Machine-learning estimates for materials that may not exist

Within ML-HSE06, trigonal zirconium molybdenum oxide ZrMo2O8 (P-3m1, #164) is found to have a predicted E_gap of 4.58 eV.
tetragonal CuTiOTe (P4/nmm, #129) was studied in ML-HSE06, where its predicted E_gap equals 0.03 eV.
Within ML-GW (G0W0@r2SCAN), monoclinic Cs3LiAg2TeSe2 (P21/m, #11) is found to have a predicted E_gap of 2.52 eV.
Fr5RbH6 (C2/m) was studied in ML-HSE06, where its predicted E_gap equals 2.81 eV.
Within ML-HSE06, K2Rb6BaCa4H18 (Cc) is found to have a predicted E_gap of 4.17 eV.
Within ML-HSE06, orthorhombic lanthanum scandium silicide LaSc4Si4 (Imm2, #44) is found to have a predicted E_gap of 0.00 eV.
Ca2GeSe4 (Cmcm) was studied in ML-HSE06, where its predicted E_gap equals 2.26 eV.
orthorhombic Tl6Te3Au2SO8 (Immm, #71) was studied in ML-HSE06, where its predicted E_gap equals 1.52 eV.
tetragonal sodium gallium aluminum telluride Na2GaAlTe4 (I-4, #82) was studied in ML-GW (G0W0@r2SCAN), where its predicted E_gap equals 3.19 eV.
Within ML-HSE06, triclinic gallium cobalt ruthenium oxide GaCoRuO7 (P-1, #2) is found to have a predicted E_gap of 1.91 eV.
trigonal K3I2Br (P-3m1, #164) was studied in ML-HSE06, where its predicted E_gap equals 4.91 eV.
Within ML-HSE06, cubic cadmium lanthanum titanium oxide Cd3La2Ti3O12 (Ia-3d, #230) is found to have a predicted E_gap of 4.32 eV.